In place of calculations or measurements, all entries below give a machine-learned model's estimate of what the named method would yield. Some random noise has been added.

Estimated HSE06 | the Li–Sc complex (Li_i–Sc_i) in molybdenite (MoS2) (P6_3/mmc) | binding energy E_b for neutral defects (> 0 is attractive) | 0.85 eV
The estimated HSE06 prediction for the E_bind for neutral defects (positive means attraction) of S on the As site complexed with the Ta interstitial in aluminium arsenide is 0.2 eV.
For an added Sc atom on top of the layer paired with Au substituting for Te at nearest-neighbour distance in monolayer MoTe2, the neutral-pair binding energy (positive when the pair is more stable than its separate neutral parts) at the estimated HSE06 level of theory is 1.92 eV.
Next is Si_S-Ca_Zn in zincblende ZnS (F4̄3m), where estimated HSE06 puts the binding energy of the complex for neutral pair from neutral constituents (positive if bound) at 0.4 eV.
If you need the Eb for neutral pair from neutral constituents (positive = bound) for the molybdenum-phosphorus pair (Mo_In–P_Ga) in CuAu-type GaInAs2 (an ordered alloy), estimated HSE06 gives 0.7 eV.
The binding energy (positive if they attract) (between neutral defects) obtained with estimated HSE06 for the Na_i–Nb_i complex in 2H-aluminum nitride is 1.7 eV.
Estimated binding energy (positive if they attract) (between neutral defects) for F on Sb's site next to interstitial Au in zinc-blende GaSb (F-43m) (estimated HSE06): about 2.4 eV.
With the estimated HSE06 functional, the E_bind for neutral defects (energy cost of separating the pair) for a complex of a substitutional Si impurity at the Zn site and a substitutional W impurity at the Zn site (Si_Zn–W_Zn) in ZnTe works out to 1.05 eV.
The estimated HSE06 number for the pair binding energy (> 0 is attractive) for neutral defects of the H_O-As_La complex in rhombohedral lanthanum aluminate (R-3c, #167) is 3.1 eV.
If estimated HSE06 is used for the Mg_Zr–Pd_i complex in monoclinic zirconium oxide, the resulting binding energy (neutral defects, isolated defects minus complex) is about 5.62 eV.
With exchange and correlation described by estimated HSE06, the binding energy (positive if they attract) (between neutral defects) for Ge-site Zn neighboring Ge-site Bi in rutile GeO2 is about 3.63 eV.
This section concerns the arsenic-tungsten pair (AsO–WTi) in antiferrodistortive SrTiO$_{3}$, whose pairing energy (neutral defects, > 0 is attractive) in estimated HSE06 is 1.52 eV.
Density functional theory with estimated HSE06 puts the binding energy (positive if they attract) (between neutral defects) for an O–Ag defect pair (O$_{i}$–Ag$_{Si}$) in ZrSiO$_4$ (I4$_1$/amd) at 0.9 eV.
The estimated HSE06 result for the E_b for neutral defects (> 0 is attractive) of the strontium-vacancy pair (Sr_In–Va_In) in ZB InP is 1.3 eV.
Here the pairing energy (neutral pair from neutral constituents, energy released on pairing) for a missing phosphorus atom complexed with zirconium on the gallium site in zinc blende GaP is given by estimated HSE06 as 1.8 eV.
For a system consisting of an yttrium–cobalt defect pair (Y(Hf)–Co(Zr)) in hafnium zirconate (Pc, an ordered alloy), the estimated HSE06 E_bind (neutral defects, positive = bound) is 0.9 eV.
